A fitted model's guesses for possibly hypothetical materials (not first-principles results)

Calculations on Hf2Pd9Au (space group P4/mmm) with ML-r²SCAN yield a plasma frequency of 3.8 eV.

With ML-r²SCAN+rVV10, we obtain for KBiHgBr6 (space group P312) an electron effective mass of 0.8 electron masses.

With ML-r²SCAN, we obtain for Ba8Pd2IrAu (space group P2/m) a bulk modulus of 17 GPa.

With ML-r²SCAN, we obtain for ScTi4Zn5 (space group P4/mmm) a formation energy of -0.3 eV per atom.

Calculations on cubic CdSe(110) contacted by NbP(001) with ML-r²SCAN+rVV10 with HSE06 band edges (remark: this method failed a lab check) yield an electron barrier of -0.1 eV.

With ML-DD-RSH-CAM, we obtain for a lithium atom occupying a zinc lattice site in Zn3Te2Se (space group Cc) (remark: further charges may be stable) a transition level above valence band (0/-1) of 0.0 eV.

With ML-r²SCAN, we obtain for non-crystalline Si0.5Ba0.35Y0.15Ox (remark: a learned potential made the glass) a static dielectric constant of 10.

Calculations on non-crystalline hafnium tellurium silicon oxynitride (Hf0.69Te0.2Si0.11O1.854N0.098) with ML-r²SCAN+rVV10 (remark: a learned potential made the glass) yield a density of 7.7 g/cm³.

Calculations on Ta4NbMn5 (space group P4/mmm) with ML-r²SCAN yield an estimated band gap of 0.0 eV.

Calculations on the Nb3Au/amorphous SiO2 interface with ML-r²SCAN (remark: a learned potential made the glass) yield a unrelaxed work of separation of 1.0 J/m².

Calculations on non-crystalline Ga–Sb–Se–S (6 at.% Ga, 24 at.% Sb, 43 at.% Se and 27 at.% S) with an ML model of a learned potential yield a density of 4.5 g/cm³.

With ML-r²SCAN, we obtain for the (211) facet of Ba2GeSnO6 (space group Fm-3m) an ionization energy of 5.5 eV.

Calculations on monolayer MoSSe (Se side down) on Hf(0001) with ML-r²SCAN+rVV10 with HSE06 band edges (remark: this method failed a lab check) yield an electron barrier of 0.8 eV.

With ML-r²SCAN, we obtain for the (001) facet of Na7Hg(AsO4)(SO4)Te2 (space group P2_1) a surface energy of 0.3 J/m².

With ML-r²SCAN, we obtain for the (201) surface of CuBi (space group P4/mmm) a work function of 4.2 eV.

With ML-r²SCAN, we obtain for BaSrY4Se8 (space group R3) a bulk modulus of 51 GPa.